ML estimates for real and hypothetical materials

When Mg2LaSbO6 in P21/c is calculated with ML-r2SCAN shifted to the HSE06 gap, the RI (long-wavelength limit) is 1.9.
We ran ML-r2SCAN+rVV10 shifted to the HSE06 gap on Mg4P2Se in Fd-3m, #227 and found that its photon energy at which the direct absorption coefficient reaches 10 μm⁻¹ is 3.8 eV.
We ran ML-r2SCAN on SrMgZnRh2 in I4mm, #107 and found that its cohesive energy including spin-orbit coupling is 3.5 eV/atom.
When Sr9Zn3NiIr2 in R3m, #160 is calculated with ML-r2SCAN+rVV10, the lowest free-carrier plasma energy is 1.8 eV.